Output of a DFT surrogate for known or invented materials (not first-principles results):

At the ML-r2SCAN meta-GGA level, an amorphous SiO2/HfO2 stack with an oxide layer whose cations are 75% lutetium and 25% magnesium (remark: a learned potential made the glass; this method failed a lab check; the HfO2 is largely crystalline) shows a Vth change of -0.264 V.
According to ML-r2SCAN meta-GGA, an amorphous SiO2/HfO2 stack with an oxide layer whose cations are 75% lanthanum and 25% europium (remark: a learned potential made the glass; this method failed a lab check; the HfO2 is largely crystalline) has a Vth change of -0.597 V.
At the ML-r2SCAN meta-GGA level, an amorphous SiO2/HfO2 stack with an oxide layer whose cations are 50% gallium and 50% strontium (remark: a learned potential made the glass; this method failed a lab check; the HfO2 is largely crystalline) shows a Vth change of -0.619 V.
At the ML-r2SCAN meta-GGA level, an amorphous SiO2/HfO2 stack with an oxide layer whose cations are 75% titanium and 25% samarium (remark: a learned potential made the glass; this method failed a lab check; the HfO2 is largely crystalline) shows a Vth change of -0.159 V.
At the ML-r2SCAN meta-GGA level, an amorphous SiO2/HfO2 stack with an oxide layer whose cations are 75% lithium and 25% tellurium (remark: a learned potential made the glass; this method failed a lab check; the HfO2 is largely crystalline) shows a Vth change of -0.940 V.
According to ML-r2SCAN meta-GGA, an amorphous SiO2/HfO2 stack with an oxide layer whose cations are 50% dysprosium and 50% thulium (remark: a learned potential made the glass; this method failed a lab check; the HfO2 is largely crystalline) has a Vth change of -0.316 V.
At the ML-r2SCAN meta-GGA level, amorphous SiO2/HfO2 with a dipole layer of P oxide (10.9×10¹⁴ cations/cm²) (remark: a learned potential made the glass; this method failed a lab check; the HfO2 is largely crystalline) shows a Vth change of -0.478 V.
According to ML-r2SCAN meta-GGA, an amorphous SiO2/HfO2 stack with an oxide layer whose cations are 75% gadolinium and 25% samarium (remark: a learned potential made the glass; this method failed a lab check; the HfO2 is largely crystalline) has a Vth change of -0.461 V.
According to ML-r2SCAN meta-GGA, an amorphous SiO2/HfO2 stack with an oxide layer whose cations are 75% scandium and 25% terbium (remark: a learned potential made the glass; this method failed a lab check; the HfO2 is largely crystalline) has a Vth change of -0.199 V.
At the ML-r2SCAN meta-GGA level, an amorphous SiO2/HfO2 stack with an oxide layer whose cations are 50% actinium and 50% sodium (remark: a learned potential made the glass; this method failed a lab check; the HfO2 is largely crystalline) shows a Vth change of -1.179 V.
According to ML-r2SCAN meta-GGA, amorphous SiO2/HfO2 with an oxide layer of Mo (remark: a learned potential made the glass; this method failed a lab check; the HfO2 is largely crystalline) has a Vth change of -0.245 V.
According to ML-r2SCAN meta-GGA, an amorphous SiO2/HfO2 stack with an oxide layer whose cations are 50% vanadium and 50% technetium (remark: a learned potential made the glass; this method failed a lab check; the HfO2 is largely crystalline) has a Vth change of -0.218 V.
At the ML-r2SCAN meta-GGA level, an amorphous SiO2/HfO2 stack with an oxide layer whose cations are 75% terbium and 25% neodymium (remark: a learned potential made the glass; this method failed a lab check; the HfO2 is largely crystalline) shows a Vth change of -0.461 V.
According to ML-r2SCAN meta-GGA, the a-SiO2/a-HfO2 heterostructure with a ternary oxide interlayer of 50 cation% Gd and 50 cation% Nb at a cation sheet density of 10.9×10¹⁴ cm⁻² (remark: a learned potential made the glass; this method failed a lab check; the HfO2 is largely crystalline) has a Vth change of -0.208 V.
According to ML-r2SCAN meta-GGA, an amorphous SiO2/HfO2 stack with an oxide layer whose cations are 75% silver and 25% promethium (remark: a learned potential made the glass; this method failed a lab check; the HfO2 is largely crystalline) has a Vth change of -0.891 V.
At the ML-r2SCAN meta-GGA level, an amorphous SiO2/HfO2 stack with an oxide layer whose cations are 75% dysprosium and 25% radium (remark: a learned potential made the glass; this method failed a lab check; the HfO2 is largely crystalline) shows a Vth change of -0.604 V.
At the ML-r2SCAN meta-GGA level, amorphous SiO2/HfO2 with a dipole layer of Ga oxide (10.9×10¹⁴ cations/cm²) (remark: a learned potential made the glass; this method failed a lab check; the HfO2 is largely crystalline) shows a Vth change of 0.134 V.
At the ML-r2SCAN meta-GGA level, an amorphous SiO2/HfO2 stack with an oxide layer whose cations are 50% lithium and 50% gadolinium (remark: a learned potential made the glass; this method failed a lab check; the HfO2 is largely crystalline) shows a Vth change of -0.698 V.
According to ML-r2SCAN meta-GGA, an amorphous SiO2/HfO2 stack with an oxide layer whose cations are 75% polonium and 25% scandium (remark: a learned potential made the glass; this method failed a lab check; the HfO2 is largely crystalline) has a Vth change of -0.777 V.
According to ML-r2SCAN meta-GGA, an amorphous SiO2/HfO2 stack with an oxide layer whose cations are 50% phosphorus and 50% radium (remark: a learned potential made the glass; this method failed a lab check; the HfO2 is largely crystalline) has a Vth change of -0.853 V.
According to ML-r2SCAN meta-GGA, an amorphous SiO2/HfO2 stack with an oxide layer whose cations are 75% gallium and 25% indium (remark: a learned potential made the glass; this method failed a lab check; the HfO2 is largely crystalline) has a Vth change of 0.047 V.
According to ML-r2SCAN meta-GGA, an amorphous SiO2/HfO2 stack with an oxide layer whose cations are 50% barium and 50% gadolinium (remark: a learned potential made the glass; this method failed a lab check; the HfO2 is largely crystalline) has a Vth change of -0.970 V.
At the ML-r2SCAN meta-GGA level, amorphous SiO2/HfO2 with an oxide layer of V (remark: a learned potential made the glass; this method failed a lab check; the HfO2 is largely crystalline) shows a Vth change of -0.233 V.
According to ML-r2SCAN meta-GGA, an amorphous SiO2/HfO2 stack with an oxide layer whose cations are 75% calcium and 25% germanium (remark: a learned potential made the glass; this method failed a lab check; the HfO2 is largely crystalline) has a Vth change of -0.689 V.